Machine-learning estimates, not calculations

YOF(0001) covered by TiTc(111) | ML-r2SCAN+rVV10 (remark: this method failed a lab check: work of separation) | W<sub>sep</sub>: 0.7 J m⁻²
CaTi<sub>2</sub>O<sub>4</sub>(001) covered by HgIn(01-12) | ML-r2SCAN+rVV10 | W<sub>sep</sub>: 1.3 J m⁻²
K(110) on B-ended HfB2(0001) (aluminium diboride structure) | ML-r2SCAN+rVV10 (remark: this method has passed no lab check, and failed one on pairs that react) | W<sub>sep</sub>: 1.9 J m⁻²
Ni<sub>3</sub>Sn<sub>4</sub>(20-1) covered by Pd<sub>3</sub>Te<sub>2</sub>(110) | ML-r2SCAN+rVV10 | W<sub>sep</sub>: 2.2 J m⁻²
Pnnm RuSb2(101) on I4/mmm CaO2(001) | ML-r2SCAN+rVV10 | W<sub>sep</sub>: 1.5 J m⁻²
P6/mmm LaCu2(10-10) on R-3m NaRhO2(10-14) | ML-r2SCAN+rVV10 (remark: this method failed a lab check: work of separation) | W<sub>sep</sub>: 2.6 J m⁻²
RbTbSe<sub>2</sub>(10-11) covered by monoclinic HfO<sub>2</sub>(10-1) | ML-r2SCAN+rVV10 | W<sub>sep</sub>: 0.8 J m⁻²
Fm-3m Al(100) on Pm-3m PdCu3(111) | ML-r2SCAN+rVV10 | W<sub>sep</sub>: 3.3 J m⁻²
P63/mmc Ta3AlC2(0001) on Cmce Ga(111) | ML-r2SCAN+rVV10 | W<sub>sep</sub>: 3.5 J m⁻²
SrPd<sub>5</sub>(10-10) covered by AuSn(10-10) | ML-r2SCAN+rVV10 | W<sub>sep</sub>: 3.2 J m⁻²
ZnSnSb<sub>2</sub>(100) covered by PbSe(110) | ML-r2SCAN+rVV10 | W<sub>sep</sub>: 0.5 J m⁻²
VIr<sub>3</sub>(100) covered by YB<sub>12</sub>(100) | ML-r2SCAN+rVV10 | W<sub>sep</sub>: 6.5 J m⁻²
ScGe<sub>2</sub>(021) covered by Ti<sub>2</sub>AlC(0001) | ML-r2SCAN+rVV10 | W<sub>sep</sub>: 3.8 J m⁻²
MnPt(101) covered by ThTe(110) | ML-r2SCAN+rVV10 | W<sub>sep</sub>: 2.5 J m⁻²
TiAl(101) on Ti-terminated Ti<sub>2</sub>GaC(0001) (211 MAX structure) | ML-r2SCAN+rVV10 (remark: this method has passed no lab check, and failed one on pairs that react) | W<sub>sep</sub>: 4 J m⁻²
Th<sub>2</sub>N<sub>2</sub>Te(101) covered by Cu(100) | ML-r2SCAN+rVV10 (remark: this method failed a lab check: work of separation) | W<sub>sep</sub>: 1.2 J m⁻²
Co<sub>2</sub>Si(100) covered by Pd<sub>20</sub>Te<sub>7</sub>(11-20) | ML-r2SCAN+rVV10 | W<sub>sep</sub>: 3.2 J m⁻²
Ba<sub>3</sub>MgNb<sub>2</sub>O<sub>9</sub>(01-11) covered by SrNb<sub>4</sub>O<sub>6</sub>(001) | ML-r2SCAN+rVV10 (remark: this method failed a lab check: work of separation) | W<sub>sep</sub>: 3 J m⁻²
Be(0001) on LiF(001) (rock salt structure) | ML-r2SCAN+rVV10 (remark: this method failed a lab check: a work of adhesion's change between two substrates) | W<sub>sep</sub>: 0.3 J m⁻²
SrZnF<sub>4</sub>(001) covered by ScSb(100) | ML-r2SCAN+rVV10 (remark: this method failed a lab check: work of separation) | W<sub>sep</sub>: 0.9 J m⁻²
Bi(0001) on TaN-terminated Ta<sub>2</sub>N(10−11) (ε-Fe2N structure) | ML-r2SCAN+rVV10 (remark: this method has passed no lab check, and failed one on pairs that react) | W<sub>sep</sub>: 1.3 J m⁻²
Si<sub>3</sub>Ge(112) [diamond structure (110)] covered by Ca(110) | ML-r2SCAN+rVV10 (remark: this method failed a lab check: work of separation) | W<sub>sep</sub>: 2.8 J m⁻²
Ca<sub>3</sub>GeO(121) covered by SiGe(110) | ML-r2SCAN+rVV10 | W<sub>sep</sub>: 1.6 J m⁻²
Pm-3m TiRu(110) on Pnma PtSi(100) | ML-r2SCAN+rVV10 | W<sub>sep</sub>: 4.1 J m⁻²
Be(0001) covered by WB<sub>2</sub>(10-12) | ML-r2SCAN+rVV10 | W<sub>sep</sub>: 3.1 J m⁻²
CaCrO<sub>4</sub>(110) covered by Sc<sub>2</sub>O<sub>2</sub>S(0001) | ML-r2SCAN+rVV10 | W<sub>sep</sub>: 0.8 J m⁻²
TlErS<sub>2</sub>(0001) covered by AuSn<sub>4</sub>(001) | ML-r2SCAN+rVV10 (remark: this method failed a lab check: work of separation) | W<sub>sep</sub>: 0.4 J m⁻²
tetragonal YSi<sub>2</sub>(103) covered by TbHg(100) | ML-r2SCAN+rVV10 | W<sub>sep</sub>: 2.4 J m⁻²
Mg<sub>3</sub>NF<sub>3</sub>(100) covered by Sb<sub>2</sub>Se<sub>3</sub>(101) | ML-r2SCAN+rVV10 | W<sub>sep</sub>: 0.4 J m⁻²
I4/mcm Ta2B(101) on P63mc MoN(10-11) | ML-r2SCAN+rVV10 | W<sub>sep</sub>: 5.3 J m⁻²
Hf<sub>5</sub>Te<sub>4</sub>(100) covered by TaN(10-10) [P-62m] | ML-r2SCAN+rVV10 | W<sub>sep</sub>: 1.8 J m⁻²
Fd-3m TiW(110) [bcc (110)] on Fm-3m Ag(100) | ML-r2SCAN+rVV10 | W<sub>sep</sub>: 3.1 J m⁻²